Surrogate-model predictions

1. zinc-blende AlAs, Br_As–V_As pair with charge +3: ML-predicted r2SCAN migration barrier 2.5 eV